Crystal, Functional, Remark, Threshold voltage shift [V]
amorphous SiO2/HfO2 stack with an oxide layer whose cations are 75% strontium and 25% thorium, ML-r²SCAN, a learned potential made the glass; this method failed a lab check; the HfO2 is largely crystalline, -0.984